| Formula | Method | Remark | Result |
|---|---|---|---|
| In0.0625Al0.6875Ga0.25Sb/Ge heterojunction, pseudomorphic on GaSb(001) | ML-HSE06 + spin-orbit coupling | this method failed a lab check | conduction band lineup (Ge measured from In0.0625Al0.6875Ga0.25Sb) -1.16 eV |
| HgxZn1−xSe (x = 0.3125)/AlxGa1−xAs (x = 0.4375) heterojunction, pseudomorphic on ZnSe(001) | ML-HSE06 + spin-orbit coupling | this method failed a lab check | conduction band lineup (Al0.4375Ga0.5625As measured from Hg0.3125Zn0.6875Se) 0.97 eV |
| In0.4375Al0.4375Ga0.125As/MgSe heterojunction, pseudomorphic on HgS0.5Se0.5(001) | ML-HSE06 + spin-orbit coupling | this method failed a lab check | conduction band lineup (MgSe measured from In0.4375Al0.4375Ga0.125As) 0.65 eV |
| AlxGa1−xN (x = 0.1875)/MgxZn1−xO (x = 0.375) heterojunction, pseudomorphic on Al0.4375Ga0.5625N(0001) | ML-HSE06 + spin-orbit coupling | this method failed a lab check | conduction band lineup (Mg0.375Zn0.625O measured from Al0.1875Ga0.8125N) -0.10 eV |
| CdS/AlSb heterojunction, pseudomorphic on GaSb(001) | ML-HSE06 + spin-orbit coupling | this method failed a lab check | conduction band lineup (AlSb measured from CdS) 1.19 eV |
| In0.25Al0.3125Ga0.4375N/GaN on AlN(0001) | ML-HSE06 + spin-orbit coupling | this method failed a lab check | conduction band lineup (GaN measured from In0.25Al0.3125Ga0.4375N) 0.40 eV |
| CdSe1−xTex (x = 0.25)/Al0.0625Ga0.9375As0.625Sb0.375 heterojunction, pseudomorphic on InP(001) | ML-HSE06 + spin-orbit coupling | this method failed a lab check | conduction band lineup (Al0.0625Ga0.9375As0.625Sb0.375 measured from CdSe0.75Te0.25) 0.38 eV |
| InxAl1−xP (x = 0.625)/GaAs heterojunction, pseudomorphic on In0.625Al0.375P(001) | ML-HSE06 + spin-orbit coupling | this method failed a lab check | conduction band lineup (GaAs measured from In0.625Al0.375P) -0.44 eV |